According to ML-DFT (r2SCAN), glassy Hf23.9Sc11.3O64.8 (remark: a learned potential made the glass) has a static dielectric constant of 19.7.
According to ML-DFT (r2SCAN), amorphous Al56Si33Mo11 oxynitride with 12% N (remark: a learned potential made the glass) has a static dielectric constant of 7.9.
According to ML-DFT (r2SCAN), glassy Al20.2Ti9.9Hf6.6O63.3 (remark: a learned potential made the glass) has a static dielectric constant of 14.9.
According to ML-DFT (r2SCAN), amorphous Si69Ba20Pb11 oxide (remark: a learned potential made the glass) has a static dielectric constant of 7.8.